Task: estimate the ML-DD-r2SCANH with spin-orbit coupling result for NaGaSiS4 in P6_3, hexagonal.
Answer: predicted band gap 4.93 eV

Q: What does ML-r2SCAN and r2SCAN+rVV10 give for PbAu2GeSe2O2 in C2, monoclinic?
A: The static dielectric constant ε0 is 17.4.

Task: estimate the ML-r2SCAN+rVV10 result for RuTe2(100) on top of CoAl2O4(110) (remark: this method failed a lab check).
Answer: work of separation W_sep 0.97 J/m²

Q: What does ML-DFT-HSE06 give for Th2Si9Au6N2F38 in P4_2/mmc, tetragonal?
A: The electronic dielectric constant is 2.32.